CuMoP2(11-23) surface (P63/mmc); ML-r²SCAN; work function 4.9 eV
Cu3Mg2Ge(02-21) surface (R-3m); ML-r²SCAN; work function 4.2 eV